Surrogate-model predictions

α-Al2O3 [R-3c], C on O's site next to interstitial Cu
functional: surrogate HSE06
remark: shallow levels aren't counted
(+6/+5) transition level above the valence band: 0.63 eV

wurtzite ZnO [P63mc], C on O's site next to a vacancy of Zn
functional: ML-estimated HSE06
remark: shallow levels aren't counted
(+2/0) transition level above the valence band: 1.56 eV